Machine-learning estimates, not calculations

Compound & Functional & Remark & Ideal work of separation (W$_{sep}$) [J m-2] \\
\hline
Cmcm ZrTe5(021) on P6/mmm YSi2(10-11) & ML-predicted r²SCAN+rVV10 & - & 0.8 \\
rhombohedral bismuth (0001) deposited on cubic magnesium selenide (100) & ML-predicted r²SCAN+rVV10 & this method failed a lab check: work of separation & 0.37 \\